Rough figures, taken from calculations and perturbed at random.

When In on Ga's site next to Mn on Ga's site in wurtzite GaN (P63mc) is treated with approximate HSE06, the binding energy (positive if they attract) (between neutral defects) is about 0.26 eV.
The approximate HSE06 prediction for the binding energy (positive if they attract) (between neutral defects) of the V_N-Hf_Si complex in β-Si3N4 (P63/m) is 2.04 eV.
The table lists the approximate HSE06 binding energy (positive if they attract) (between neutral defects) for Sb on Ge's site next to Sn on Ge's site in diamond-cubic Ge (Fd-3m) as about -0.03 eV.
Applied to Al on Ti's site next to interstitial H in tetragonal SrTiO3 (I4/mcm) (remark: sensitive to the host's soft mode; the perfect host can distort, which the reference lacks), approximate HSE06 gives the binding energy (positive if they attract) (between neutral defects) as 3.10 eV.
The entry for the V_Zn-Na_Zn complex in ZnO (remark: the host may rearrange around Na_Zn–v_Zn(0); a level of Na_Zn may be missing) records the approximate HSE06 binding energy (positive if they attract) (between neutral defects) as about 1.91 eV.
The binding energy (positive if they attract) (between neutral defects) obtained with approximate HSE06 for the V_O-Mg_Zn complex in ZnGaInO4 (P2/m, long-range-ordered alloy) is -0.47 eV.
For the Ta_Zr-N_O complex in monoclinic ZrO2 (P21/c), we find the approximate HSE06 binding energy (positive if they attract) (between neutral defects) to be 3.4 eV.
Within approximate HSE06, the binding energy (positive if they attract) (between neutral defects) for the Sr_Hf-Si_Hf complex in monoclinic HfO2 (remark: the host may rearrange around Si_Hf–Sr_Hf(0); the host may rearrange around Sr_Hf(0)) comes to 1.93 eV.
Result for the Al_C-Al_C complex in cubic diamond (C), approximate HSE06 level, binding energy (positive if they attract) (between neutral defects): about 3.45 eV.
Using approximate HSE06, we find that the binding energy (positive if they attract) (between neutral defects) for Al on Ga's site next to S on N's site in wurtzite GaN (P63mc) is -0.35 eV.
